The numbers that follow are not calculations or measurements: all are machine-learned estimates of what the specified method would give. Some random noise has been added.

The ML-r2SCAN+rVV10 data give the film-substrate work of separation (including relaxation, with the impurity remaining on the surface where it is more stable) for ZrO2(101) (tetragonal zirconia structure) covered first with 0.60 ML of N and then with Ni(001) (remark: this method failed a lab check: a work of adhesion's change between two substrates) as 0.7 J/m².
The short answer is that the ML-r2SCAN relaxed adhesion energy (work per area to split the interface, minimized over which surface keeps the impurity) for NiAl(110)/Si-ended Ti3SiC2(0001) (312 MAX structure) with Al at a dose of 2.2e14 cm^-2 between film and substrate (remark: not checked against measurements) is 2.3 J/m².
The ML-r2SCAN number for the impurity-modified work of separation of N-ended antiperovskite-type Ti3AlN(001) coated with Pb(001), with B at 12.6 atoms per nm² at the boundary (remark: not checked against measurements) is about 1.4 J/m².
The short answer is that the ML-r2SCAN relaxed separation work for a layer of Au(111) on a substrate of OsO2(110) (rutile structure) with 2.1 H atoms per square nanometre sandwiched between them (remark: not checked against measurements) is 0.50 J/m².
Using ML-r2SCAN, we find that the relaxed interfacial work of separation for Cd(0001) in contact with Al2O3(100) (β-gallia structure) across an interface containing 0.85 ML of C (remark: not checked against measurements) is about 0.1 J/m2.
In ML-r2SCAN, the work of separation (relaxed separated slabs minus the joined interface, per unit area, with the impurity on its preferred side) associated with the CoAl(110)/MgO(001) (rock salt structure) junction incorporating Mn at 13.3 atoms per nm² (remark: not checked against measurements) is about 1.8 J/m2.
The table lists the ML-r2SCAN separation energy per unit area (after relaxation, impurity kept on the side that minimizes the energy) for Sb(0001) in contact with TaN-ended ε-TaN-type TaN(11-21) across an interface containing 1.3e15 atoms/cm² of Cl (remark: not checked against measurements) as about 0.41 J/m2.
The ML-r2SCAN+rVV10 prediction for the interfacial work of separation (both surfaces relaxed, impurity retained by the one that binds it more strongly) of a layer of Pd(111) on a substrate of HfO2(210) (polar orthorhombic hafnia structure) with 1.3e15 Mg atoms per square centimetre sandwiched between them (remark: this method failed a lab check: a work of adhesion's change between two substrates) is 1.8 J/m².
According to ML-r2SCAN, the relaxed work of separation (impurity left on the energetically preferred surface) for an overlayer of Au(001) on lithium niobate-type LiTaO3(10-10) with 6.4 C atoms per square nanometre at the buried interface (remark: not checked against measurements) equals about 0.03 J/m2.
Within the ML-r2SCAN+rVV10 approximation, the relaxed work of separation for bixbyite-type Y2O3(110) coated with Cr(110), with an amount of O equivalent to 2/3 ML at the boundary (remark: this method failed a lab check: a work of adhesion's change between two substrates) takes the value about 0.95 J/m².
Next is the Ag(111)/YF3(001) (β-YF3 structure) interface with an amount of Cl equivalent to 0.83 ML (remark: not checked against measurements), where ML-r2SCAN puts the interfacial work of separation at 0.20 J/m2.
With ML-r2SCAN, the work of separation after relaxation for a film of TiAl(101) on TaN-ended Ta2N(11-21) (ε-Fe2N structure) with Cr at a coverage of 0.50 ML at the interface (remark: not checked against measurements) is 3.8 J/m2.
In the case of Ba(110) in contact with MgSiN2(100) (β-NaFeO2 structure) across an interface containing a sheet density of 3.1e14 N atoms per cm² (remark: this method failed its lab check), the relaxed film-substrate work of separation from ML-r2SCAN+rVV10 is about 1.89 J/m2.
The ML-r2SCAN number for the relaxed adhesion energy (work per area to split the interface, minimized over which surface keeps the impurity) of the Cu(001)/aluminium diboride-type MgB2(10-11) boundary decorated with 7.4 Si atoms per square nanometre (remark: not checked against measurements) is 1.93 J/m².
For the work of separation of Pb(001)/LiNbO3(11-20) (lithium niobate structure) with an amount of Cl equivalent to 0.86 ML between film and substrate (remark: this method failed a lab check: a work of adhesion's change between two substrates), ML-r2SCAN+rVV10 yields 0.6 J/m2.
The ML-r2SCAN prediction for the relaxed work of separation (cost per unit area of detaching the film, with the impurity on the more favourable face) of Pd(001) on Sr-ended SrHfO3(101) (orthorhombic perovskite structure) with 6.0 atoms of C per square nanometre between them (remark: not checked against measurements) is 0.9 J/m2.
